| Crystal | Symmetry | System | Functional | Remark | Result |
|---|---|---|---|---|---|
| amorphous Al80Mg20 oxide | - | - | an ML model of a learned potential | - | density 2.9 g/cm³ |
| Hf9Mn6Fe2Ge10O12 | P4/nmm | neutral missing Hf atom (v_Hf), at the Hf-rich extreme | ML-r²SCAN | - | defect formation energy 4.3 eV |
| B7O3N5 | P-6m2 | - | ML-r²SCAN | without LO-TO splitting | top optical phonon 1492 cm⁻¹ |
| Sc3V21Se16S15 | P-3m1 | - | ML-r²SCAN | - | estimated band gap 0.0 eV |
| Te in Cu at 550 K | - | - | ML-r²SCAN | - | free energy of segregation to grain boundaries -0.9 eV |
| Ti10Sb5S3N2 | P4/m | (210) surface plane | ML-r²SCAN | - | adsorption energy of H by r2SCAN -0.7 eV |
| two-layer TiSCl | - | - | ML-r²SCAN+rVV10 | this method failed a lab check | work of separation 0.25 J/m² |
| melt-quenched amorphous Si32.7Sc2.1O58.7N6.5 | - | - | ML-r²SCAN | a learned potential made the glass | formation energy -2.7 eV/atom |
| NbB(010) (CrB structure) with an Al(001) overlayer | - | - | ML-r²SCAN+rVV10 | this method failed a lab check | work of separation 3.9 J/m² |
| Cs4KCuO3 | Immm | - | ML-HSE | - | estimated band gap 2.2 eV |
| Pd | Fm-3m | dilute Pt impurity | ML-r²SCAN | - | heat of solution from its element -0.1 eV |
| NaTaxNb1−xO3 (x = 0.25)–BaTiO3 heterointerface grown on BaSn0.25Ti0.75O3(001) | - | - | an ML model of a dielectric-dependent hybrid + SOC | this method failed a lab check | electron barrier from the first layer into the second 0.1 eV |
| LaMn3C | R-3m | - | ML-r²SCAN | without LO-TO splitting | top optical phonon 570 cm⁻¹ |
| LaInO3–KTaO3 heterointerface grown on LaYO3(001) | - | - | an ML model of a dielectric-dependent hybrid + SOC | this method failed a lab check | hole barrier from the first layer into the second -0.1 eV |
| ZnBeSe2 | I-42d | Li substitutional on Zn (Li_Zn) | ML-r²SCAN with HSE06 band edges | further charges may be stable | transition level above valence band (0/-1) 0.2 eV |
| K2RaNb2O7 | C2/m | - | ML-r²SCAN | - | mean electron mass 0.6 electron masses |
| Na2AgY3Se6 | Pnma | - | ML-r²SCAN | - | electronic permittivity by r2SCAN 6.1 |
| Hf2Zr3Ge4Pt4O22 | P1 | C substitutional on O (C_O) | an ML model of the study of a defect (r²SCAN+rVV10, against HSE06's band edges, with one trapped carrier's self-interaction removed) | further charges may be stable | defect's formation energy in mid-gap, under the growth that favours it 5.8 eV |
| amorphous Hf58Ga21Y15Sc6 oxide | - | - | ML-r²SCAN | a learned potential made the glass | static dielectric constant 18 |
| TaVSe4 | C2/m | - | ML-r²SCAN+rVV10 | - | estimated band gap 0.0 eV |
| AlSb–InxAl1−xAs (x = 0.6875) heterointerface grown on InP(001) | - | - | ML-HSE06 + SOC | this method failed a lab check | hole barrier from the first layer into the second 0.6 eV |
| La6In2GaSe12S | P-1 | - | ML-HSE | - | estimated band gap 0.9 eV |
| Al(SbO4)F | C2/c | - | ML-r²SCAN+U+rVV10 | - | estimated band gap 1.0 eV |
| SrIrO3 | C2/c | - | ML-r²SCAN | - | energy of formation -1.8 eV per atom |